Estimates for ideal, clean interfaces

P63/mmc Mo2GaC(10-10) on top of Fd-3m TiW(110) [bcc (110)] by estimated r2SCAN+rVV10 => interfacial work of separation 4.14 J/m²
P-31m Ta2N(10-10) on top of P2/c InTaO4(010) by estimated r2SCAN+rVV10 (remark: this method failed a lab check: work of separation) => interfacial work of separation 3.24 J/m²
P-6m2 TaN(10-10) on Pm-3m YB6(111) by estimated r2SCAN+rVV10 => interfacial work of separation 1.71 J/m²
Ta(110) on MoC(10−11) (tungsten carbide structure) by estimated r2SCAN+rVV10 (remark: this method has passed no lab check, and failed one on pairs that react) => interfacial work of separation 5.15 J/m²
Pm-3n Nb3Au(100) on top of P6222 NbGe2(10-10) by estimated r2SCAN+rVV10 => interfacial work of separation 4.04 J/m²
I-42d ZnSnAs2(110) on top of Pmc21 ScAlN2(010) [wurtzite (10-10)] by estimated r2SCAN+rVV10 => interfacial work of separation 1.27 J/m²
R-3 CaSnO3(0001) on top of R-3 La4Ti3O12(01-12) by estimated r2SCAN+rVV10 => interfacial work of separation 2.02 J/m²
Fd-3m YPt2(100) on top of Im-3m Ir3Ge7(100) by estimated r2SCAN+rVV10 => interfacial work of separation 2.63 J/m²
Fm-3m HgPo(100) on Fm-3m PtIn2(110) by estimated r2SCAN+rVV10 => interfacial work of separation 1.35 J/m²
Im-3m Cr(110) on top of Pnnm OsAs2(010) by estimated r2SCAN+rVV10 (remark: this method failed a lab check: work of separation) => interfacial work of separation 3.58 J/m²
Ibam V6Si5(010) on top of R-3c GaF3(10-14) by estimated r2SCAN+rVV10 (remark: this method failed a lab check: work of separation) => interfacial work of separation 1.93 J/m²
Pnma Ir2Si(100) on Ibam SiS2(010) by estimated r2SCAN+rVV10 (remark: this method failed a lab check: work of separation) => interfacial work of separation 1.36 J/m²